Cu1.37Ag0.63ZnSnS4 sample notes — ML-estimated bandgap should be 0.73 eV.